Estimates, from a fitted model

# ML-estimated band gap energy [eV]; ML-estimated microhardness [GPa]
PrAl₂ZnPO₄ 2.70 9.3
Ba₃B₂S₇ 3.19 2.06
Ga₀.₆₁Ni₀.₅S₃.₃₉ 1.52 3.53
Ta₂S₄O 1.26 4.76
Gd₁.₉₇Sm₀.₀₃CCl₂ 0.40 3.08
Mg₀.₆₈Cd₀.₃₂Se 3.19 1.35
Na₀.₆₅K₀.₃₅TmS₂ 3.90 2.28
K₀.₉₂Na₀.₀₈AsS₂ 2.27 0.66
CsGaMnSe3 2.24 1.47
Cs2SnI5.7Br0.3 (space group Fm-3m) 1.28 0.65
Fe₁.₉₂Al₀.₀₈O₃ 2.23 8.4
PbSe0.6S0.4 0.27 0.61
LiScSeO 2.94 3.82
GaAs₀.₂₁N₀.₇₉ 1.86 12.3
K₃NaSn₀.₆Si₂.₄Se₈ 2.31 1.31
Sc₀.₃Ga₀.₇N 3.62 13.6
Zn₅.₉₁GaSn₀.₀₉O₈ 3.12 6.1
Mg0.82Al0.1174Mn0.2876Si0.775O3 5.00 9.0
H₆MnS₇C₂ (space group Pcca, no. 54) 3.15 1.17
BaSrZnMoO6 2.72 8.2
EuZnSiSe₄ 2.42 2.34
ErSb₂Se₄Br 1.16 1.08
NaGeAs 0.89 2.90
FeCoO₃ 1.49 10.3
SrAg₂SbS₄ 1.63 1.37
Na₂CdSi₂S₆ (space group Cc, no. 9) 3.29 1.98
Rb₂Ho₂Ti₃S₁₀ 1.18 2.39
Bi₃Br₄Cu₂I₃Pd 1.00 1.01
Nd₀.₂Sm₄.₈Br₁₁ 1.63 1.20
BaAlAgO₃ 3.45 5.4
Li₂Ga₂GeSe₆ (space group Cc, no. 9) 2.60 3.01
Sr₃Sn₀.₈₈Bi₂.₁₂Se₈ 0.75 1.31